ML estimates for known or invented materials (not calculations):

With ML-DFT-r2SCAN, we obtain for a (001) slab of As2 Cd1 N2 Th2 Zn1 (space group No. 10) an ionization energy of 4.6 eV. Calculations on a (11-20) slab of Hf3 O13 Pd4 Te1 (space group No. 160) with ML-DFT-r2SCAN yield an ionization energy of 5.9 eV. Calculations on a (101) slab of Ca1 F10 Ni1 O8 V6 Zn1 (space group No. 88) with ML-r2SCAN+U yield an ionization energy of 5.3 eV. With ML-DFT-r2SCAN, we obtain for a (110) slab of C1 Ca3 O5 (space group No. 132) an ionization energy of 4.6 eV. With ML-r2SCAN+rVV10, we obtain for a (0001) slab of Ca9 Cl2 F16 O8 (space group No. 148) an ionization energy of 7.3 eV. Calculations on the (021) surface of Ba2O(SO4) (space group C2/m) with ML-DFT-r2SCAN yield an ionization energy of 4.5 eV. Calculations on the (101) surface of CsIBr4 (space group I4/mcm) with ML-DFT-r2SCAN yield an ionization energy of 6.4 eV. With ML-r2SCAN+U, we obtain for a (1-10) slab of Bi1 Mn1 O5 Tl1 (space group No. 1) an ionization energy of 5.8 eV. Calculations on the (10-11) surface of InSiTe3 (space group P-31m) with ML-DFT-r2SCAN yield an ionization energy of 5.4 eV. Calculations on a (10-14) slab of Br6 Hg2 Zn1 (space group No. 166) with ML-r2SCAN+D4 yield an ionization energy of 6.9 eV. Calculations on a (100) slab of alluaudite-type Na2Fe3(PO4)3 with ML-r2SCAN+U yield an ionization energy of 4.8 eV. Calculations on a (010) slab of Ac16 Br4 O16 P1 Sb3 (space group No. 13) with ML-r2SCAN+D4 yield an ionization energy of 2.7 eV. Calculations on a (01-12) slab of Al3 I1 Li4 Te6 (space group No. 146) with ML-DFT-r2SCAN yield an ionization energy of 5.8 eV. With ML-r2SCAN+rVV10, we obtain for a (121) slab of Br6 In1 Na1 Rb2 (space group No. 87) an ionization energy of 6.7 eV. Calculations on a (11-26) slab of Ba1 Bi1 Sb1 Te1 (space group No. 160) with ML-DFT-r2SCAN yield an ionization energy of 4.1 eV. Calculations on the (010) surface of Sr3Al2N4 (space group Pnna) with ML-DFT-r2SCAN yield an ionization energy of 1.9 eV. Calculations on a (121) slab of Cu1 O6 Sc2 Te1 (space group No. 62) with ML-r2SCAN+rVV10 yield an ionization energy of 5.7 eV. With ML-r2SCAN+rVV10, we obtain for the (10-10) surface of PrBrHF (space group P63mc) (remark: 4f levels left out) an ionization energy of 6.5 eV. Calculations on the (010) surface of EuWN3 (space group P21/c) with ML-r2SCAN+rVV10 yield an ionization energy of 4.7 eV. With ML-r2SCAN+rVV10, we obtain for a (10-12) slab of Be1 Se1 (space group No. 180) an ionization energy of 6.1 eV. With ML-r2SCAN+rVV10, we obtain for a (01-12) slab of F24 P8 Ru1 Zn1 (space group No. 160) an ionization energy of 5.8 eV. Calculations on a (111) slab of Lu2 O7 Zr2 (space group No. 12) with ML-DFT-r2SCAN yield an ionization energy of 6.3 eV. With ML-r2SCAN+U+rVV10, we obtain for a (100) slab of Cr3 Mn1 O6 (space group No. 65) an ionization energy of 4.9 eV. Calculations on the (010) surface of Sr3Si2S7 (space group Fmm2) with ML-DFT-r2SCAN yield an ionization energy of 4.9 eV.